Estimates, from a fitted model

# ML-estimated a-axis lattice constant [angstroms]; ML-estimated formation enthalpy [eV/atom]; ML-estimated average atomic volume [Å³]; ML-estimated coefficient of thermal conductivity [W/(m K)]; ML-estimated bulk modulus [GPa]
tetragonal Ba2Cu3(SO)2 (I4/mmm) | 4.054 -1.50 17.6 1.40 71
tetragonal SrNa2Ta2O7 (I4/mmm) | 3.938 -2.97 13.1 2.02 115
cubic ScSiNi4 (F-43m) | 6.86 -0.58 12.6 17.4 173
cubic Dy2CoMg3 (F-43m) | 10.10 -0.15 23 10.2 51
cubic BaMn1.6Cu0.06Ag0.24O4 (Fd-3m) | 9.26 -2.31 12.9 1.98 119
cubic Pt3Rh (Fm-3m) | 4.155 0.01 14.7 62 266
rhombohedral NaCeSeS (R-3m) | 4.308 -2.04 26 1.77 43.2
CoFe2GeSm (I4/mmm) | 4.340 -0.40 15.6 10.6 115
tetragonal MoOCl (P4/nmm) | 3.860 -1.56 16.9 7.9 47.9
cubic Sn0.27Ca0.73S (Fm-3m) | 6.34 -1.87 24 2.21 57
Pb4Br6O (P63mc) | 9.49 -1.03 30 0.331 22.7
cubic CdH3S3N3ClO3 (Pa-3) | 9.74 -0.45 14.2 1.15 20.8
tetragonal Er0.96Y0.04Co10Mo2 (I4/mmm) | 6.64 -0.07 12.6 14.2 197
hexagonal Mn2Ca (P6_3/mmc) | 5.966 0.02 19.7 4.93 60
cubic Mn3In0.546Al0.364C (Pm-3m) | 4.138 -0.14 12.3 5.4 136
tetragonal Sr2V2Cl2OF2 (I4/mmm) | 4.173 -2.79 17.2 1.76 60
hexagonal Cs5Cu21Se23 (P6_3/m) | 5.977 -0.43 23 2.88 38.3
Ca2.66La1.34Bi3 (I-43d) | 8.01 -1.06 33 1.43 43.5
cubic Eu6Gd23 (Fm-3m) | 6.44 -0.05 38 3.81 23.0
cubic GaRuVSi (F-43m) | 6.151 -0.48 13.6 5.4 183
CeSn2Zn3 (P6/mmm) | 4.736 -0.40 22 3.86 66
MgHg3S4 (I-42m) | 5.849 -0.57 24 1.05 57
Ag3Se4Ta (P-43m) | 6.43 -0.45 28 1.04 21.7
Nb0.69Hf0.31 (Im-3m) | 3.645 -0.07 19.4 18.6 141
cubic KTa0.9Nb0.1O3 (Pm-3m) | 4.000 -2.92 12.8 9.6 183
rhombohedral CdP2Rb4 (R-3m) | 5.849 -0.44 40 1.09 16.9
trigonal Tb3AlWO9 (P3) | 8.13 -3.39 11.8 1.75 165
tetragonal YbGdV2O8 (I4_1/amd) | 7.39 -3.14 13.5 5.2 132
KScCl3 (P63/mmc) | 6.164 -2.25 26 4.85 21.6
trigonal ScZnAgAs2 (P-3m1) | 4.018 -0.65 19.4 1.90 70
BaIr0.08Pd3.92Sb10Ga2 (Im-3) | 10.11 -0.45 24 6.4 79
hexagonal TiZn4 (P6_3/mmc) | 5.723 -0.21 15.1 23.8 101